Learned estimates of DFT results (not first-principles results):

Calculations on Zr vacancy ($\mathrm{V_{Zr}}$) diffusion in NASICON-type CdZr$_{4}$P$_{6}$O$_{24}$ (ion charge: 2, path: the easiest) with ML-HSE06 on a learned potential's paths yield a diffusion barrier of 2.5 eV.
Calculations on O vacancy ($\mathrm{V_{O}}$) diffusion in Au$_{2}$O$_{3}$ [P2$_{1}$/c] (ion charge: -2, path: the easiest) with ML-r2SCAN on a learned potential's paths yield a diffusion barrier of 1.5 eV.
Calculations on interstitial Ge ($\mathrm{Ge_{i}}$) diffusion in GeMoO$_{4}$ [P2$_{1}$2$_{1}$2] (ion charge: 2, path: the easiest) with ML-HSE06 on a learned potential's paths yield a diffusion barrier of 0.9 eV.
With ML-r2SCAN on a learned potential's paths, we obtain for Sr migration by the vacancy mechanism in SrBiAs3 [P21/c] (charge: 2, path: the easiest) a diffusion barrier of 1.3 eV.
Calculations on interstitial Ag ($\mathrm{Ag_{i}}$) diffusion in Ag$_{2}$AlY$_{2}$ [Immm] (path: the easiest) with ML-r2SCAN on a learned potential's paths yield a diffusion barrier of 0.3 eV.
With ML-r2SCAN+U on a learned potential's paths, we obtain for O vacancy ($\mathrm{V_{O}}$) diffusion in CaTiO$_{5}$P [C2/c] (ion charge: -2, path: the easiest) a diffusion barrier of 0.6 eV.
With ML-HSE06 on a learned potential's paths, we obtain for interstitial Te ($\mathrm{Te_{i}}$) diffusion in Zn$_{7}$MgTe$_{8}$ [C2] (path: the easiest) a diffusion barrier of 0.3 eV.
With ML-r2SCAN on a learned potential's paths, we obtain for interstitial Al ($\mathrm{Al_{i}}$) diffusion in WAlLa$_{2}$N$_{5}$ [P2$_{1}$/m] (ion charge: 3, path: the easiest) a diffusion barrier of 1.0 eV.
With ML-r2SCAN on a learned potential's paths, we obtain for Zn vacancy ($\mathrm{V_{Zn}}$) diffusion in ZnTeRh$_{2}$O$_{6}$ [Cmmm] (path: the easiest) a diffusion barrier of 1.0 eV.
With ML-r2SCAN on a learned potential's paths, we obtain for Al vacancy ($\mathrm{V_{Al}}$) diffusion in Al$_{5}$Mg [P6/mmm] (path: the easiest) a diffusion barrier of 0.5 eV.
Calculations on Si migration by the vacancy mechanism in Ti5GeSi2 [I4/mcm] (path: the easiest) with ML-r2SCAN on a learned potential's paths yield a diffusion barrier of 1.6 eV.
Calculations on Au vacancy ($\mathrm{V_{Au}}$) diffusion in Au$_{5}$Ru$_{3}$ [P$\bar{3}$m1] (path: the easiest) with ML-r2SCAN on a learned potential's paths yield a diffusion barrier of 0.6 eV.
With ML-r2SCAN on a learned potential's paths, we obtain for O vacancy ($\mathrm{V_{O}}$) diffusion in ThONH [P2$_{1}$/m] (ion charge: -2, path: the easiest) a diffusion barrier of 0.9 eV.
Calculations on interstitial Se ($\mathrm{Se_{i}}$) diffusion in YSe$_{2}$B [P6$_{2}$22] (path: the easiest) with ML-r2SCAN on a learned potential's paths yield a diffusion barrier of 0.5 eV.
Calculations on interstitial Sr ($\mathrm{Sr_{i}}$) diffusion in CaSrPI [Pm] (ion charge: 1, path: the easiest) with ML-r2SCAN+rVV10 on a learned potential's paths yield a diffusion barrier of 0.7 eV.
With ML-r2SCAN on a learned potential's paths, we obtain for Ag migration by the vacancy mechanism in AgBO2 [R-3m] (charge: 1, path: the easiest) a diffusion barrier of 0.3 eV.
With ML-HSE06 on a learned potential's paths, we obtain for Ti vacancy ($\mathrm{V_{Ti}}$) diffusion in HgTiMgS$_{4}$ [Imma] (ion charge: 3, path: the easiest) a diffusion barrier of 1.1 eV.
Calculations on interstitial Ba ($\mathrm{Ba_{i}}$) diffusion in Pd$_{5}$RhBa$_{12}$ [C2/m] (path: the easiest) with ML-r2SCAN+rVV10 on a learned potential's paths yield a diffusion barrier of 0.5 eV.
With ML-r2SCAN+rVV10 on a learned potential's paths, we obtain for Ca vacancy ($\mathrm{V_{Ca}}$) diffusion in La$_{3}$CaO$_{4}$ [P6$_{3}$/mmc] (path: the easiest) a diffusion barrier of 1.4 eV.
Calculations on O vacancy ($\mathrm{V_{O}}$) diffusion in HfMgO$_{3}$ [Pnma] (ion charge: -2, path: the easiest) with ML-HSE06 on a learned potential's paths yield a diffusion barrier of 0.6 eV.
Calculations on Ce vacancy ($\mathrm{V_{Ce}}$) diffusion in Y$_{3}$CeNa$_{4}$S$_{8}$ [R$\bar{3}$m] (ion charge: 2, path: the easiest) with ML-HSE06 on a learned potential's paths yield a diffusion barrier of 2.2 eV.
Calculations on O migration by the vacancy mechanism in InNbO4 [C2/m] (charge: -2, path: the easiest) with ML-r2SCAN on a learned potential's paths yield a diffusion barrier of 0.7 eV.
Calculations on Ba vacancy ($\mathrm{V_{Ba}}$) diffusion in SnBaO$_{3}$ [Imma] (ion charge: 2, path: the easiest) with ML-r2SCAN on a learned potential's paths yield a diffusion barrier of 4.1 eV.
Calculations on Ba migration by the vacancy mechanism in BaPt4In12 [Im-3] (path: the easiest) with ML-r2SCAN on a learned potential's paths yield a diffusion barrier of 3.6 eV.